Predictions of a model fitted to DFT for real and hypothetical materials (not first-principles results)

Formula	Symmetry	Theory	Highest infrared intensity among the vibrational modes [km/mol]
Al₁₂Ba₃S₂₀	Pm	ML-r2SCAN	1453
Y2Mo2WN8	P1	ML-r2SCAN	4153
Nb5AlO15	P1	ML-r2SCAN	3675
B₂BaO₆Ru	R3̄	ML-r2SCAN	8835
CoGdKO₃	Cmcm	ML-r2SCAN+U and HSE06	1039
AmBa₂O₆Ti	P4/mmm	ML-r2SCAN	5211
GaNb₃O₁₀Sr	Pnc2	ML-r2SCAN	2459
BaK₂O₁₂V₄	P4/nbm	ML-r2SCAN	6618
C₂O₆RuSr	P1̄	ML-r2SCAN+U and HSE06	4001
FNa₃O	Pnma	ML-r2SCAN+rVV10 and r2SCAN	245
AsBaKO₄	Pnma	ML-r2SCAN	569
Bi₃InO₆	Cmc2₁	ML-r2SCAN	1418
PdAl4S7	Pmn21	ML-r2SCAN+rVV10 and r2SCAN	1077
BaPbCr2O5	P-1	ML-r2SCAN+U and PBEsol+U	1134
AgP₈S₂V	R3̄	ML-r2SCAN+U and HSE06	826
AgF₆InSr	P4₂nm	ML-r2SCAN	479